Estimates, from a fitted model

Columns: ML-estimated E_g [eV]; ML-estimated static dielectric constant
K2Ge2Be3S11Hg3 = 2.94 11.0
Sb2S5 = 1.91 42.9
K2NiH4S4 = 2.31 6.8
Na2Hg2O3 = 2.50 7.5
LaRbCdSe3 = 2.64 11.4
Li0.99Cs0.01Mg4As3O12 = 5.53 8.2
Sn3P4 = 0.87 23.7
BaAl4Nb2O12 = 4.08 13.8
NaScS1.4Se0.6 = 2.77 14.2
tetragonal Sr2Mg0.99Mn0.01MoO6 (No. 87) = 2.40 21.6
Ba6Al3Sb3Pb2S17 = 2.17 23.7
RbSn0.3Ge0.7Br3 = 2.31 16.7
RbSc(SnO3)2 = 3.89 13.3
Na2Mg0.94Fe0.06Ge2Se6 = 2.19 9.4
Li0.03Zn0.9Ge1.1Ga0.97N3 = 3.12 10.1
Ag6AsSe5F = 1.04 15.5
CsSn0.8Ge0.2Br3 = 1.88 24.5
RbGaBAs2HO9 = 4.88 7.0
NbCu3Se0.03S3.97 = 2.58 6.1
SbPSe3 = 1.53 33.3
V0.46Mo0.54O2 = 0.68 25.4
Sb2GePbSe6 = 1.06 55
TiS1.94Se0.06 = 0.66 98
Na2Nb1.2P2.8Se4O19 = 3.58 14.2
AuTe0.6O0.4Cl = 1.78 10.6
orthorhombic Ag2HfF2(TeO3)2 (No. 64) = 3.03 17.7
orthorhombic Sr2CdSb2 (No. 62) = 0.87 17.2
Mg3N1.94S0.06 (Ia-3) = 2.92 10.3
SrAg2GeSe4 = 1.38 13.2
LiRu4P12 = 0.67 22.3
Ba3Fe2(VO4)4 = 1.73 14.0
YAlSeO2 = 3.52 13.6